| Crystal | Space group | Case | Method | Remark | Result |
|---|---|---|---|---|---|
| β-(AlxGa1−x)2O3 (x = 0.75)/β-(InxGa1−x)2O3 (x = 0.125) interface, coherently strained to (001)-oriented β-AlIn0.25Ga0.75O3 | - | - | an ML model of a dielectric-dependent hybrid+SOC | this method failed a lab check | conduction band lineup (second layer measured from the first layer) -1.48 eV |
| Cl12Hf2Th | P-1 | - | ML-r²SCAN+D4 | without LO-TO splitting | ω_max(Γ) 355 cm-1 |
| Li impurity in Pt at T = 400 K | - | - | ML-r2SCAN meta-GGA | - | grain boundary segregation free energy -0.02 eV |
| 4H-SiC(000-1) with an YAu overlayer | - | - | ML-r2SCAN meta-GGA | - | interface energy per unit area 1.45 J m-2 |
| Al2GaLi2Mo2NaO12 | P212121 | - | ML-r²SCAN+U | - | incompressibility 85 GPa |
| Li4Pt2Rh | R-3m | (10-11) surface | ML-r2SCAN meta-GGA | - | surface energy 0.97 J m-2 |
| In4Li2Mg2Te11 | Cm | - | ML-r²SCAN and r²SCAN+rVV10 | - | low-frequency dielectric constant 15.8 |
| ordered Mg0.75Cd0.25Te | P-43m | - | ML-HSE06 hybrid DFT | - | predicted bandgap 2.75 eV |
| CaYAlGeO6 | Ibca | - | ML-r²SCAN+rVV10 | - | formation enthalpy -3.13 eV atom⁻¹ |
| Nd2BC2 | C2/m | - | ML-r2SCAN meta-GGA | - | ρ(300 K) 32.0 uOhm cm |
| CsO8Pd2Rh2 | C2/m | - | ML-GGA-PBEsol | - | formation enthalpy -0.81 eV atom⁻¹ |
| CuPd(110) on Ta2C(01−11) (anti-CdI2 structure) | - | - | ML-r²SCAN+rVV10 | this method failed a lab check | work of separation (WoS) 3.81 J m-2 |
| β-AlInxGa1−xO3 (x = 0.25)/β-AlGaO3 interface, coherently strained to (−201)-oriented β-Al0.25In0.25Ga1.5O3 | - | - | an ML model of a dielectric-dependent hybrid+SOC | this method failed a lab check | valence band lineup (first layer measured from the second layer) 0.10 eV |
| bilayer MnPS4 | - | - | ML-r²SCAN+rVV10 | this method failed a lab check | interlayer separation energy 0.256 J m-2 |
| Bi2Na3Sn | Pmma | (1 0 0) surface | ML-r²SCAN+rVV10 | - | E_vac − EF 3.22 eV |
| B4CoFe2Mn | Pm | - | ML-r2SCAN meta-GGA | - | ρ(300 K) 36.7 uOhm cm |
| Ca2ClFeO3 | P4/nmm | (1 0 1) surface, from the bulk band edges | ML-r²SCAN+U | - | ionization energy 5.36 eV |
| amorphous Ag17Ge20S63 | - | - | ML-r²SCAN with HSE06's shift | a learned potential made the glass; this method failed a lab check | predicted optical band gap (Tauc) 1.77 eV |
| Cu3VO5 | P2/m | - | ML-r²SCAN+U | - | predicted bandgap 0.18 eV |
| orthorhombic GeSe(100) covered by cubic SrMg(110) | - | - | ML-r²SCAN+rVV10 with HSE06 band edges | this method failed a lab check | n-type Schottky barrier 0.35 eV |
| Ag2Pd6S | Fm-3m | - | ML-r2SCAN meta-GGA | - | predicted bandgap 0.00 eV |
| melt-quenched amorphous 24La2O3–32.9SiO2–30.1HfO2–13K2O (mol%) | - | - | ML-r²SCAN+rVV10 | a learned potential made the glass | Young's modulus 71 GPa |
| EuNb(PO4)2 | C2/m | - | ML-HSE06 hybrid DFT | - | predicted bandgap 1.01 eV |
| Ca3Y2Sb4 | Cc | (010) surface, from the bulk band edges | ML-HSE06 hybrid DFT | - | ionization energy 3.98 eV |
| F-43m BN(110) on Fd-3m Si(111) | - | - | ML-r²SCAN+rVV10 with HSE06 band edges | - | valence band lineup (film measured from the substrate) -2.68 eV |
| crystalline Hf3IrN4 on amorphous ZrO2 | - | - | ML-r2SCAN meta-GGA | a learned potential made the glass; this method failed a lab check | gate electrode EWF 4.02 eV |
| film of cubic Lu2O3(100) on pyroxene-type BiGaO3(010) | - | - | ML-r²SCAN+rVV10 | this method failed a lab check | work of interfacial separation 1.82 J m-2 |
| BaY2O4 | Cmcm | interstitial Ba | ML-HSE06 hybrid DFT | further charges may be stable | E(1+/0) - E_VBM 4.38 eV |
| HgxMg1−xSe (x = 0.0625)/InxGa1−xAs (x = 0.75) interface, coherently strained to (001)-oriented AlSb | - | - | ML-HSE06+SOC | this method failed a lab check | valence band lineup (first layer measured from the second layer) -1.50 eV |
| Pm-3m HoMg(100) on Pna21 ZnGeN2(100) | - | - | ML-r²SCAN+rVV10 with HSE06 band edges | this method failed a lab check; 4f levels left out | n-type Schottky barrier 1.02 eV |
| amorphous Si58Ti29B13 oxynitride with 38% N | - | - | ML-r²SCAN+rVV10 | a learned potential made the glass | Young's modulus 118 GPa |
| melt-quenched amorphous Si0.49B0.37Al0.14O1.004N0.494 | - | - | ML-r²SCAN+rVV10 | a learned potential made the glass | Young's modulus 98 GPa |